# Machine-learning estimates for materials that may not exist (not first-principles results)

We ran ML-r²SCAN on amorphous Sn47Co38Ag15 oxide (remark: a learned potential made the glass) and found that its static relative permittivity εr is 15.